# Approximate values from a learned model (not simulated directly)

ML-r²SCAN gives Ca₂NiZn₄Si₃ [No. 115] a shear modulus of 42.0 GPa. ML-r²SCAN predicts that a (10-1)-oriented Y₆Nb₂Bi₃S₁₂O₈ surface [No. 5] has a work function of 5.30 eV. ML-r2SCAN with HSE06's shift gives a-Se₀.₈₆As₀.₀₇S₀.₀₇ (remark: a learned potential made the glass; this method failed a lab check) an estimated Tauc gap of 1.50 eV. ML-r2SCAN+rVV10 with HSE06 band edges gives GeS monolayer/Ni(100) (remark: this method failed a lab check) an electron barrier of 0.88 eV. ML-r²SCAN gives BaCd₁₈Zn₁₇Se₃₆ [No. 121] a shear modulus of 19.5 GPa. ML-r²SCAN predicts that Ba₃Zn₂O₃S₄ [No. 173] has a mean linear thermal expansion at 300 K of 13.0 ppm/K. ML-r²SCAN gives the (10-10) surface of KTbS2 [P-3m1] (remark: 4f levels left out) an ionization energy of 4.83 eV. ML-r2SCAN+rVV10 gives Na₃Pb₂NbSe₆ [No. 12] a formation energy of -0.97 eV per atom.